| formula | space group | functional | result |
|---|---|---|---|
| YbTa3Ge3O9 | C2/m | ML-DFT (r2SCAN) | predicted energy gap 0.0 eV |
| P42/mnm MgF2(100) on I-42d CuInSe2(110) | - | ML-r²SCAN+rVV10 with HSE06 band edges | Ev(MgF2) - Ev(CuInSe2) -6.0 eV |